Estimated by a model fitted to DFT

crystal, method, remark, work of separation (WoS) [J m⁻²]
Nb(110)/CuAl2(101), ML-predicted r2SCAN+rVV10, -, 3.4
HfTe3(001)/ScSe(100), ML-predicted r2SCAN+rVV10, -, 1.1
trigonal SiO2(01-11)/CdSnP2(110), ML-predicted r2SCAN+rVV10, -, 0.9
tetragonal MoO2(001)/MgS(100), ML-predicted r2SCAN+rVV10, this method failed a lab check: work of separation, 0.8